* orthorhombic Mg-Ni-Al compound MgNiAl (Fddd, No. 70): ML-r2SCAN elastic stiffness C33 190 GPa
* hexagonal Ba-Mg-Au compound BaMg6Au4 (P-6m2, No. 187): ML-r2SCAN elastic stiffness C33 89 GPa
* tetragonal Ba-Ru-Ga-Al compound BaRuGa2Al (P4/mmm, No. 123): ML-r2SCAN elastic stiffness C33 223 GPa
* triclinic Si7H10Al3FNO12P3 (P-1, No. 2): ML-r²SCAN+rVV10 elastic stiffness C33 28 GPa
* hexagonal Sc3B4Sb (P-6m2, No. 187): ML-r2SCAN elastic stiffness C33 260 GPa
* CuGe3B2W (Pc): ML-r2SCAN elastic stiffness C33 309 GPa
* orthorhombic MgPdSeO6 (Pnma, No. 62): ML-r2SCAN elastic stiffness C33 210 GPa
* triclinic C14H9LaN2O10 (P-1, No. 2): ML-r²SCAN+rVV10 elastic stiffness C33 57 GPa